Machine-learning estimates, not calculations

Crystal; Functional; Remark; Result
Ni3P(100)/KBr(110) stack; ML-r2SCAN+rVV10; this method failed a lab check: work of separation; work of separation (WoS) 0.58 J m⁻²
Sm(0001)/NiSi(111) stack; ML-r2SCAN+rVV10; -; work of separation (WoS) 3.43 J m⁻²
Sr(001) on top of CaSnO3(001); ML-r2SCAN+rVV10; this method failed a lab check: a work of adhesion's change between two substrates; interfacial cleavage energy 2.34 J m⁻²
P6222 TaGe2(0001) on P-3m1 Ag2BaS2(0001); ML-r2SCAN+rVV10; this method failed a lab check: work of separation; work of separation (WoS) 1.2 J m⁻²
Pt(110)/Zr2Si(101) stack; ML-r2SCAN+rVV10; -; work of separation (WoS) 5.74 J m⁻²
TiO2(101) [I41/amd]/Sr2PdO3(001) stack; ML-r2SCAN+rVV10; -; work of separation (WoS) 1.07 J m⁻²
SnTe(100)/HgCdTe2(100) [zincblende (110)] stack; ML-r2SCAN+rVV10; -; work of separation (WoS) 0.48 J m⁻²
MoSi2(001)/MnSb(10-11) stack; ML-r2SCAN+rVV10; -; work of separation (WoS) 2.2 J m⁻²